* melt-quenched amorphous Se47Ge25Ga16S12: ML-r²SCAN+D3 (remark: a learned potential made the glass) estimated bandgap without tail states 1.81 eV
* Ta2SrSi4O14 (space group P21, No. 4), V(O): ML-HSE06 (remark: further charges may be stable) (1+/0) defect level above the top of the valence band 4.28 eV